Values estimated by a neural network (not first-principles results)

Crystal & Symmetry & Theory & Remark & Estimated band gap [eV] \\
\hline
Cu$_9$Cd$_2$CoZr$_{12}$O$_{36}$ & P1 & ML-HSE06 & - & 3.0 \\
Na$_3$H$_2$At & I4/mmm & ML-HSE06 & - & 4.2 \\
In3YBr6 & P21/c & ML-HSE06 & - & 3.4 \\
PbBi2O4 & P-4 & ML-DD-RSH-CAM with spin-orbit coupling & - & 3.1 \\
Y2ZnF8 & I-4 & ML-GW (G₀W₀@r2SCAN) & - & 10.7 \\
MnSc$_4$S$_7$ & Cm & ML-GW (G₀W₀@r2SCAN) & - & 1.6 \\
BaAu$_2$P$_2$ & P2$_1$/m & ML-HSE06 & - & 0.0 \\
O9H14BrN & P21 & ML-HSE06 & - & 6.1 \\
C22H10F6 & P21/c & ML-HSE06 & - & 3.3 \\
CuTbTe & C2/m & ML-HSE06 & 4f levels left out & 0.0 \\
CaMnRhO6 & P312 & ML-HSE06 & - & 1.0 \\
C16H15ClI4O2 & P-1 & ML-HSE06 & - & 3.2 \\